# A fitted model's guesses for materials that may not exist (not first-principles results)

monoclinic BiI2F [P21, monoclinic] was studied in ML-r2SCAN+rVV10, where its shear modulus equals 8.3 GPa.

glassy Zr0.5Hf0.4Pb0.1O0.76N0.76 was studied in ML-r2SCAN+rVV10 (remark: a learned potential made the glass), where its Young's modulus equals 140 GPa.

Within ML-r2SCAN+rVV10, a HgCdO2(11-1) [C2/m]/GeO2(100) [P42/mnm] junction (remark: this method failed a lab check) is found to have a work of separation of 0.64 J/m².

Within ML-r2SCAN, amorphous Mg57La43 oxide (remark: a learned potential made the glass) is found to have a static dielectric constant of 18.6.

Within ML-HSE06 + spin-orbit coupling, the AlN–Mg0.125Cd0.25Zn0.625O heterointerface, (10−10) orientation, at the in-plane lattice constant of ZnO (remark: this method failed a lab check) is found to have a hole barrier from the first layer into the second of -0.45 eV.

Within ML-r2SCAN, the monoclinic YHfSc3Au2O11(112) surface [P21/c, monoclinic] is found to have a surface energy of 1.23 J/m².

The (001) surface of tetragonal CsCa2Nb3O10 (cesium calcium niobium oxide) [P4/mmm, tetragonal] was studied in ML-r2SCAN, where its ionization energy equals 4.39 eV.

Within an ML model of a dielectric-dependent hybrid + spin-orbit coupling, KNbO3/SrHfO3 on BiSc0.75Lu0.25O3(001) (remark: this method failed a lab check) is found to have an electron barrier from the first layer into the second of 3.03 eV.

orthorhombic Mg3WN4 (magnesium tungsten nitride) [Pmn21, orthorhombic] was studied in ML-r2SCANh, where its static dielectric constant equals 8.5.

Within ML-r2SCAN+U, TmWO4Br [P-1] is found to have a shear modulus of 26.1 GPa.

Within ML-r2SCAN, orthorhombic SrAu2P4 (strontium gold phosphide) [Fddd, orthorhombic] is found to have a mean linear thermal expansion at 300 K of 10.6 ppm/K.

the monoclinic strontium dialuminate(111) surface [C2/c, monoclinic] was studied in ML-r2SCAN+rVV10, where its ionization energy equals 5.81 eV.

Within ML-PBEsol, tetragonal FeCo4V6 intermetallic [I-42m, tetragonal] is found to have a phonon-limited resistivity at 300 K of 100 μΩ cm.

Within ML-r2SCAN+rVV10, a Ni3C(01-12) [R-3c]/Gd2Ti2O7(110) [Fd-3m] junction, lattice match 2 (remark: this method failed a lab check) is found to have a work of separation of 1.34 J/m².

glassy As13Se81Te6 was studied in ML-r2SCAN (remark: a learned potential made the glass), where its static dielectric constant equals 10.6.

orthorhombic TlPbBr3 (thallium lead bromide) [Pnma, orthorhombic] was studied in ML-r2SCAN+rVV10, where its formation energy equals -1.02 eV per atom.

Within ML-r2SCAN, glassy 75TiO2–25In2O3 (mol%) (remark: a learned potential made the glass) is found to have a static dielectric constant of 24.3.

Within ML-r2SCAN+rVV10, the monoclinic Tl5I2Cl3(31-1) surface [C2/m, monoclinic] is found to have an ionization energy of 5.70 eV.

Within ML-r2SCAN, cubic SmV3La4O12 (samarium vanadium lanthanum oxide) [Im-3, cubic] is found to have a shear modulus of 62 GPa.

Within ML-r2SCAN+rVV10 with HSE06 band edges, the TiN(001)/ZnTiO3(10−14) (ilmenite structure) interface is found to have an electron barrier of 0.74 eV.

Within ML-r2SCAN+rVV10, the Ca(001)/Ta2O5(110) (B-type pentoxide structure) interface (remark: this method failed a lab check) is found to have a work of separation of 2.06 J/m².

Within ML-r2SCAN+rVV10 with HSE06 band edges, CdSe(10-10) [P63mc] grown on BaTiO3(100) [P4mm], lattice match 2 is found to have a valence offset (film less substrate) of 2.03 eV.

A single Ni ↔ Zn site swap in cubic NiZn intermetallic [Pm-3m, cubic] (charge: 0) was studied in ML-r2SCAN, where its energy to exchange two nearby atoms equals 0.99 eV.

A neutral missing sulfur atom (VS) in hexagonal ZnSc2S4 (zinc scandium sulfide) [P63mc, hexagonal] (S-rich regime) was studied in ML-r2SCAN+rVV10, where its formation energy equals 3.67 eV.

trigonal Ag10Ga2Sc33Sb35 (silver gallium scandium antimonide) [P3m1, trigonal] was studied in ML-r2SCAN, where its formation energy equals -0.90 eV per atom.

hexagonal Ce5PdSn3 intermetallic [P63/mcm, hexagonal] was studied in ML-r2SCAN, where its formation energy equals -0.76 eV per atom.

Within ML-HSE06 + spin-orbit coupling, the GaAs–GaSb heterointerface, (001) orientation, at the in-plane lattice constant of In0.1875Al0.8125P (remark: this method failed a lab check) is found to have an electron barrier from the first layer into the second of -0.01 eV.

rhombohedral Y7As3Se6 [R-3, rhombohedral] was studied in ML-r2SCAN+rVV10, where its electron effective mass equals 0.46 electron masses.

Within ML-HSE06, the (010) surface of monoclinic Ga2Se5 (gallium selenide) [Cc, monoclinic] (from the bulk band edges) is found to have an ionization energy of 5.88 eV.

Within ML-HSE06, amorphous Si53La47 oxynitride with 33% N (remark: a learned potential made the glass) is found to have an estimated gap with tail states of 4.18 eV.

Within ML-r2SCAN+rVV10, a BP(111)A [F-43m]/TlSbTe2(11-20) [R-3m] junction (remark: this method failed a lab check) is found to have a work of separation of 1.41 J/m².

orthorhombic Sr4MnN4 (strontium manganese nitride) [Cmmm, orthorhombic] was studied in ML-HSE06, where its electronic permittivity equals 6.08.